Estimated by a model fitted to DFT

Q: What does ML-predicted HSE06 give for a single La atom replacing B as a nearest neighbour of the Be-on-B substitution in h-BN (P63/mmc)?
A: The binding energy (attraction positive) for Be_B(0) + La_B(+1) → Be_B–La_B(+1) is 2.12 eV.

Q: What does ML-estimated HSE06 give for W at a site normally held by La and P at a site normally held by O on neighbouring sites in A-type La2O3?
A: The reaction energy gain for P_O(+5) + W_La(+3) → P_O–W_La(+8) is -0.94 eV.

Task: estimate the ML-predicted HSE06 result for the I_O-N_i complex in m-ZrO2.
Answer: binding energy with the Fermi level at the host's own trapped hole's level -0.71 eV

Task: estimate the ML-predicted r2SCAN result for Nb on interstitial sites [+3] in CaF2 (fluorite-type).
Answer: migration barrier 2.41 eV

Task: estimate the ML-predicted HSE06 result for gallium replacing a hafnium atom next to an indium atom occupying a zirconium site in Hf0.5Zr0.5O2 in hafnia's polar orthorhombic form, with Hf and Zr in alternate (001) planes.
Answer: binding energy with pair and constituents neutral 0.81 eV

Q: What does ML-HSE06 give for the C_O-Mo_Sn complex in rutile SnO2 (P42/mnm)?
A: The binding energy (positive if they attract) (C_O(+2) + Mo_Sn(+2) → C_O–Mo_Sn(+4)) is -0.8 eV.

Task: estimate the estimated HSE06 result for the Re_Al-Y_Al complex in α-Al2O3.
Answer: energy released by the reaction Re_Al(+3) + Y_Al(0) → Re_Al–Y_Al(+3) 0.15 eV

Q: What does ML-HSE06 give for P on Si's site next to Zn on Si's site in β-Si3N4?
A: The binding energy (positive if they attract) (between neutral defects) is 5.03 eV.